Neural-network predictions for materials that may not exist (not first-principles results):

ML-HSE06, on the structure from r2SCANh run on orthorhombic Ti4Nb2O13 (space group Ima2) finished: high-frequency dielectric constant (HSE06) = 5.54
ML-r2SCAN and r2SCAN+rVV10 run on tetragonal SrAg2SiS4 (space group I-42m) finished: ε_∞ = 5.75
ML-HSE06 run on Y4ScPo4RhCO15 (space group C2/c) finished: ε_∞ = 5.09
ML-HSE06 run on tetragonal scandium oxide fluoride (space group I4_1) finished: ε_∞ = 3.03